Compound	Symmetry	Method	n-type DOS effective mass [mₑ]
monoclinic K$_{2}$Ac$_{2}$ZrP$_{8}$Se$_{2}$N$_{16}$	C2/c	ML-r2SCAN meta-GGA	2.8
monoclinic Cs$_{2}$RbLaF$_{6}$	P2$_{1}$/c	ML-r2SCAN meta-GGA	0.50
monoclinic Ag$_{3}$B$_{5}$Se$_{9}$	Pm	ML-r2SCAN meta-GGA	0.84
Sr6Ga7O16F	R-3	ML-r2SCAN meta-GGA	0.41
rhombohedral Fr$_{2}$KSc$_{3}$F$_{12}$	R$\bar{3}$m	ML-r2SCAN meta-GGA	7.8
triclinic Ni$_{11}$Fe$_{2}$O$_{14}$	P$\bar{1}$	ML-r2SCAN meta-GGA	7.5
triclinic Cd$_{2}$Se$_{3}$S$_{6}$	P$\bar{1}$	ML-r2SCAN+rVV10	1.47
monoclinic In(NH$_{3}$)(NH$_{2}$)F$_{2}$	P2$_{1}$/c	ML-r2SCAN+rVV10	0.45